All values below are estimates from a machine-learned model of what the named method would give, not calculations or measurements. Some random noise has been added.

The short answer is that the estimated HSE06 neutral-pair binding energy for a single W interstitial and the C-on-In substitution on neighbouring sites in zinc-blende InP is 3.7 eV.
For the YB2 (relaxed from COD 1510853)/Si(001) heterointerface hosting an extra Hf atom between lattice sites (remark: an idealized interface), estimated r2SCAN gives the interfacial segregation energy as -2.7 eV.
At the estimated r2SCAN level, the dopant segregation energy (positive if the dopant prefers the semiconductor interior to every interface site) for a single Zn interstitial at an interface site in the amorphous AlO1.29N0.14/Si(001) stack (remark: an idealized interface; a learned potential made the glass) is about -0.70 eV.
System: a vacancy whose nearest neighbours include two Te and two Ga in Si; functional: estimated HSE06; full dissociation energy (cost of separating the cluster into a vacancy and individual dopants, all neutral): about 8.6 eV.
Going by estimated r2SCAN+rVV10, the relaxed separation energy per unit area for the interface between Au(001) and rock salt-type VN(110) containing Zr at an areal density of 11.3 nm^-2 (remark: this method has passed no lab check, and failed one on pairs that react) should be 4.6 J/m2.
With exchange and correlation described by estimated HSE06, the incremental binding energy (separate cluster and interstitial minus the combined complex, all neutral) for a vacant site bordered by one Be in substitutional positions in Ge with an extra vanadium atom between lattice sites attached is about 3.0 eV.
[estimated HSE06] The interstitial binding energy (relative to the existing neutral cluster and a distant neutral interstitial, positive if bound) for a vacancy decorated with three Zn on adjacent substitutional sites in Ge (Fd-3m) with the Cr interstitial attached is about 1.75 eV.
Entry for an interface between Ir2Si and Ge(111) containing substitutional S (remark: an idealized interface): estimated r2SCAN best-site segregation energy (interface minus semiconductor interior) = -1.8 eV.
Using estimated HSE06, we find that the pairing energy (isolated neutral defects minus neutral pair, positive if bound) for Cl on the C sublattice in the first coordination shell of N at a site normally held by C in SiC (F-43m) is 1.5 eV.
The estimated r2SCAN functional places the interfacial dopant segregation energy for an interface between VGe2 and Si(110) containing a single Na interstitial (remark: an idealized interface) at -1.7 eV.
Estimated HSE06 puts the binding energy (cost of moving the two defects far apart, all species neutral) for the Co interstitial and an interstitial Cu atom in adjacent positions in the hafnon, HfSiO4 lattice at 0.0 eV.
The estimated HSE06 total neutral-cluster binding energy for a vacancy with three Be and one In on neighbouring lattice sites in Ge (Fd-3m) is about 2.2 eV.
Based on estimated r2SCAN, the interfacial segregation energy (energy at the preferred interface site, taking the semiconductor interior as zero) for interstitial C at the junction of Nb3Ge (A15) and Si(111) (remark: an idealized interface) is estimated at -3.54 eV.
If estimated r2SCAN is used for interstitial Fe at the interface that Ge(111) forms with Mo3Si (remark: an idealized interface), the resulting minimum segregation energy (interface minus semiconductor interior, at the most favourable site) is about -4.1 eV.
Density functional theory with estimated r2SCAN+rVV10 puts the relaxed work of separation for an overlayer of Ir(111) on Al2O3(01-12) (corundum structure) with O at an areal density of 4.1 nm^-2 at the buried interface (remark: this method failed a lab check: a work of adhesion's change between two substrates) at 1.3 J/m2.
